# Machine-learning estimates

ML-r2SCAN+U run on Sc12MnCo5Cu10O34 [P31, no. 144] finished: heat of formation = -2.41 eV per atom
ML-DD-r2SCANH run on P4O6Se4 [I-4c2] finished: predicted bandgap energy = 5.35 eV
ML-DD-RSH-CAM run on La2CuInS5 [R-3, no. 148], sulfur-site vacancy (remark: further charges may be stable) finished: acceptor ionization energy (−/0) = 2.09 eV
ML-HSE06+SOC run on GaAsSb (Sb fraction 0.5)–InGaAs (In fraction 0.625) heterointerface on a (001) In0.4375Ga0.5625As substrate (remark: this method failed a lab check) finished: conduction-band edge of the second layer above that of the first layer = -0.57 eV